All results below come from a machine-learned surrogate that estimates what the named method would give; none is a calculation or measurement. Some random noise has been added.

The binding energy (cost of moving the two defects far apart, all species neutral) for ZnS containing the Zr_i defect and substitutional Pt on the Zn site as nearest neighbours, according to ML-HSE06, is about 4.0 eV.
Property: binding energy (drop in energy from two distant neutral defects to one neutral pair); system: a pair of adjacent defects in rhombohedral LaAlO3 comprising Ni substituting for La and As substituting for O; ML-HSE06 value: about 2.94 eV.
If ML-HSE06 is used for an adsorbed Na atom immediately neighbouring one As atom in place of a host W atom in monolayer WSe2, the resulting complex binding energy (sum of the two neutral formation energies minus that of the neutral pair) is about 2.3 eV.
The ML-HSE06 data give the binding energy for a complex of an interstitial Pd atom and one Li atom in place of a host Ti atom at nearest-neighbour separation in TiO2 (I41/amd) (remark: all defects neutral) as 4.12 eV.
Estimated pairing energy (isolated neutral defects minus neutral pair, positive if bound) for Cu at a site normally held by Al and an interstitial Na atom side by side in zinc-blende AlAs (ML-HSE06): about 2.0 eV.
The ML-HSE06 functional places the binding energy (energy released when two neutral defects form a neutral pair) for the nearest-neighbour pair of one B atom in an interstitial position and the Co_i defect in 3C-SiC at about 2.3 eV.
Within the ML-HSE06 approximation, the association energy (energy released on pairing, with all species neutral) for θ-Al2O3 with P at a site normally held by Al sitting right next to vanadium substituting for Al takes the value 1.2 eV.
ML-HSE06 predicts the defect-pair binding energy for ZrO2 containing interstitial W and Te on the O sublattice as nearest neighbours (remark: all defects neutral) to be about 0.0 eV.
Note that the ML-HSE06 defect binding energy (pair and separate parts all uncharged, positive means bound) for monolayer MoSe2 containing B substituting for Mo and Bi substituting for Se as nearest neighbours is 1.3 eV.
Based on ML-HSE06, the complex binding energy (sum of the two neutral formation energies minus that of the neutral pair) for one Li atom in place of a host Be atom next to the Be vacancy in BeO (P63mc) is estimated at 0.5 eV.
